All values below are estimates from a machine-learned model of what the named method would give, not calculations or measurements. Some random noise has been added.

With surrogate r2SCAN, the relaxed work of separation (cost per unit area of detaching the film, with the impurity on the more favourable face) for polar orthorhombic hafnia-structured ZrO2 (210) covered first with a sheet density of 5.2e14 F atoms per cm² and then with Nb (110) (remark: not checked against measurements) is 1.20 J/m2.
The interfacial work of separation (both surfaces relaxed, impurity retained by the one that binds it more strongly) for Os (0001) on Pt-terminated PtCoO2 (0001) with 10.4 atoms/nm² of H where the two meet (remark: this method has passed no lab check, and failed one on pairs that react), according to surrogate r2SCAN+rVV10, is 2.93 J/m2.
For the Ir (111)/ZnGa2O4 (001) stack with Mn at a coverage of 3/4 ML between the layers (remark: not checked against measurements), the surrogate r2SCAN work of separation (relaxed separated slabs minus the joined interface, per unit area, with the impurity on its preferred side) is 2.4 J/m2.
Applied to Bi (0001) bonded to CoSi2 (111) with 8.2e14 H atoms per square centimetre in between (remark: this method has passed no lab check, and failed one on pairs that react), surrogate r2SCAN+rVV10 gives the relaxed adhesion energy (work per area to split the interface, minimized over which surface keeps the impurity) as 0.8 J/m2.
Applied to a film of Ni (111) on BaF2 (111) with 13.7 O atoms per square nanometre at the interface (remark: not checked against measurements), surrogate r2SCAN gives the relaxed work of adhesion as 0.44 J/m2.
What does surrogate r2SCAN give for the film-substrate work of separation (including relaxation, with the impurity remaining on the surface where it is more stable) of CuZn (110) on La2O3 (0001) with C at a dose of 1.1e15 cm^-2 where the two meet (remark: not checked against measurements)? about 0.2 J/m2.
The table lists the surrogate r2SCAN relaxed work of separation (impurity left on the energetically preferred surface) for Cr (110) deposited over 6.2e14 Mn atoms per square centimetre on Y2SiO5 (001) (remark: not checked against measurements) as 1.59 J/m2.
